These calculated values have been blurred a little, so none is exact

β-Ga2O3, Hf on Ga's site next to Si on Ga's site
functional: approximate HSE06
E_B (neutral): -0.02 eV

wurtzite AlN, substitutional Zr on the Al site next to Mg substituting for Al
functional: approximate HSE06
E_B (neutral): 4.55 eV

diamond cubic Si, substitutional Sn on the Si sublattice beside an In atom occupying a Si site
functional: approximate HSE06
equilibrium binding energy at the conduction band's bottom: 0.19 eV

4H-SiC, one As atom in place of a host Si atom paired with a single P atom replacing Si at nearest-neighbour distance
functional: approximate HSE06
Fermi-level-dependent binding energy at mid-gap: -0.55 eV

rutile TiO2, Cr atom at an interstitial site with charge +3, unpaired electrons: 3
functional: approximate r2SCAN
remark: By the program's test, r2SCAN's top is a crossing of two electronic states, and not a smooth saddle
energy barrier for diffusion (excluding formation) (along [0 0 1]): 1.71 eV

monoclinic HfO2, nearest-neighbor pair of a lithium interstitial and sulfur in place of one oxygen atom
functional: approximate HSE06
remark: some electrons of S_O–Li_i(0) may be the host's own; a level of S_O–Li_i may be missing
energy gain upon S_O(0) + Li_i(0) → S_O–Li_i(0): 0.64 eV

rhombohedral LaAlO3, substitutional N on the O sublattice diffusing with a O vacancy, q = +1
functional: approximate r2SCAN
migration energy (in all three dimensions): 2.02 eV

HfZrO4 (Pc), Ta on the Hf sublattice next to the Al-on-Zr substitution, an ordered alloy
functional: approximate HSE06
E_B (neutral): 4.25 eV